La3Ru8B6 (Fmmm) by ML-r2SCAN → predicted VBM–CBM gap 0.00 eV
Sr2VO3(PO4) (Cm, No. 8), neutral missing phosphorus atom (Va_{P}), in the phosphorus-rich limit by ML-r2SCAN → formation enthalpy 12.43 eV
Zr3Ta7Ti2Zn3Fe3 (R-3m, No. 166) by ML-r2SCAN → plasma frequency ω_p 2.27 eV
CaWN3 (P1, No. 1) by ML-r2SCAN → static relative permittivity 19.1
ScCr2C2 (Fddd, No. 70) by ML-r2SCAN → modulus of rigidity 91 GPa
MgPdWO6 (P-1, No. 2) by ML-r2SCAN → ε_∞ 6.42
C4H13GaN2 (P-1) by ML-r²SCAN+rVV10 → hole mass 5.4 m₀
CaLa2CoO6 (R-3, No. 148) by ML-r²SCAN+U → modulus of rigidity 55 GPa
GaN/a-Lu0.6Al0.4O0.91N0.39 interface by ML-r²SCAN with hybrid band edges (remark: a learned potential made the glass; this method failed a lab check) → conduction band step from GaN to Lu0.6Al0.4O0.91N0.39 1.26 eV
amorphous 37.8K2O-42.5ZnO-19.7P2O5 (mol%) by ML-r²SCAN+rVV10 (remark: a learned potential made the glass) → mass density 3.27 g/cm^3
CsPrCdTe3 (Cmcm, No. 63), temperature: 300 by ML-r2SCAN → κ_L (avg., isotopically pure, 300 K, r2SCAN-BTE) 0.76 W/(m K)
RbAtBr4 (I4/mcm, No. 140) by ML-HSE06 → predicted VBM–CBM gap 2.84 eV
MgHf2O5(100) (Cmcm, No. 63), from the bulk band edges by ML-HSE06 → valence band maximum below the vacuum level 7.28 eV
Sm3Co6Sn5 (Immm) by ML-r2SCAN → plasma frequency ω_p 1.85 eV
bismuth orthoborate (BiBO3) (R-3c, No. 167), (10-14) surface plane by an ML model of the study of adsorption in HSE06+D4 (starting from r²SCAN's structures) → HSE06+D4 adsorption energy of sulfur 1.12 eV
Zn3P2 (P42/nmc) by ML-r2SCAN (remark: without LO-TO splitting) → highest phonon wavenumber at q = 0 (without LO–TO splitting) 357 cm^-1
Si0.125Ge0.875/InAs on GaSb(001) by ML-HSE06 with spin–orbit coupling (remark: this method failed a lab check) → conduction band step from Si0.125Ge0.875 to InAs -0.13 eV
amorphous 49HfO2-22.5Al2O3-9.9P2O5-18.5SiO2 (mol%) by ML-r2SCAN (remark: a learned potential made the glass) → static dielectric constant 9.6
SrAs2 (Pc), As vacancy, in the growth that favours it most by ML-r²SCAN+rVV10 with HSE06 band edges (remark: further charges may be stable) → defect formation energy E^f for a mid-gap Fermi level 1.02 eV
Ba3NpPu2O9 (C2/m, No. 12) by ML-r2SCAN → predicted VBM–CBM gap 0.64 eV
Hg3P3BrCl3F19(10-1) (C2, No. 5) by ML-r²SCAN+rVV10 → valence band maximum below the vacuum level 8.35 eV
NbNi5P (P4/mmm) by ML-r2SCAN → formation enthalpy -0.34 eV per atom
V24O7N20 (P-31m, No. 162) by ML-r2SCAN → predicted VBM–CBM gap 0.00 eV
potassium gallium sulfate (KGa(SO4)2) (C2/m, No. 12) by ML-HSE06 → predicted VBM–CBM gap 6.83 eV